crystal  method  contact potential [eV]
P6/mmm LaZn5(0001) on Pmmn TaNi3(100)  ML-r2SCAN+rVV10  -0.39